Surrogate-model predictions

formula	symmetry	system	method	result
rutile GeO2	P42/mnm	In on Ge's site next to interstitial F	estimated HSE06	pairing energy (positive if bound) for In_Ge^{0} + F_i^{+} -> (In_Ge–F_i)^{+} 0.6 eV
CuAu-I ordered InGaAs2	P-4m2	Ag on In's site next to interstitial K, an ordered alloy	estimated HSE06	pairing energy (positive if bound) for neutral pair from neutral constituents 1 eV
IGZO (InGaZnO4)	P2/m	Br-Mg pair (Br_O–Mg_Zn), an ordered alloy	estimated HSE06	pairing energy (positive if bound) for Fermi level at the conduction band minimum -0.04 eV
wurtzite gallium(III) nitride	-	Ge replacing Ga next to interstitial vanadium	estimated HSE06	pairing energy (positive if bound) for Ge_Ga^{+} + vanadium_i^{3+} -> (Ge_Ga–vanadium_i)^{4+} -1.47 eV